Machine-learning estimates for known or invented materials.

amorphous Zn₀.₆Sc₀.₄O₁.₂/Ge₇Sn interface
functional: ML-r2SCAN with hybrid band edges
remark: a learned potential made the glass; this method failed a lab check
electron barrier: 1.82 eV